compound; theory; remark; ideal work of separation (W_sep) [J/m^2]
Zn(0001)/Si-terminated Mo₃Si(110) interface; ML-r2SCAN+rVV10; this method failed a lab check; 2.06
Y(0001)/Hf-terminated SrHfO₃(010) interface; ML-r2SCAN+rVV10; this method failed a lab check; 1.98
Zn(0001)/TiB(101) interface; ML-r2SCAN+rVV10; this method failed a lab check; 2.57
CoAl(110)/rutile-type TiO₂(110) interface; ML-r2SCAN+rVV10; this method failed a lab check; 1.44
La(001)/MoSi₂(101) interface; ML-r2SCAN+rVV10; this method failed a lab check; 3.09
K(110) on Al2O3(11−20) (corundum structure); ML-r2SCAN+rVV10; this method failed a lab check; 0.59
Al(111)/YAlO₃(010) interface; ML-r2SCAN+rVV10; this method failed a lab check; 1.99
Cu(001)/Li₃PO₄(010) interface; ML-r2SCAN+rVV10; this method failed a lab check; 0.60
Cr(110)/VB(111) interface; ML-r2SCAN+rVV10; this method failed a lab check; 4.81
Ni(001)/La₂O₃(0001) interface; ML-r2SCAN+rVV10; this method failed a lab check; 1.54
Ag(001)/layered boron nitride-type BN(0001) interface; ML-r2SCAN+rVV10; this method failed a lab check; 0.43
K(110)/corundum-type In₂O₃(112̄0) interface; ML-r2SCAN+rVV10; this method failed a lab check; 1.26